| Formula | Space group | Theory | VB spin splitting [meV] |
|---|---|---|---|
| triclinic Sn₁₁H₁₇N₃O₄S | P1̄ | ML-r2SCAN with spin–orbit coupling | 0.00 |
| Tl2CeAg2S6 | C2/m | ML-r2SCAN with spin–orbit coupling | 0.00 |
| LiKHPO3 | C2 | ML-r2SCAN with spin–orbit coupling | 0.05 |
| Sr3Ge8P14 | P21/c | ML-r2SCAN with spin–orbit coupling | 0.00 |
| rhombohedral TlSrTeCl | R3m | ML-r2SCAN with spin–orbit coupling | 39.91 |
| orthorhombic LiSbS₂ | Pnma | ML-r2SCAN with spin–orbit coupling | 0.00 |
| Li4Y3BiS8 | C2/c | ML-r2SCAN with spin–orbit coupling | 0.00 |
| orthorhombic SrLa₂SnN₄ (strontium lanthanum tin nitride) | Cmcm | ML-r2SCAN with spin–orbit coupling | 0.00 |